Surrogate-model predictions

Crystal; Space group; Case; Method; Fermi-level-dependent binding energy at the valence band's top [eV]
diamond cubic Si; Fd-3m; interstitial sodium beside antimony replacing a silicon atom; estimated HSE06; -0.39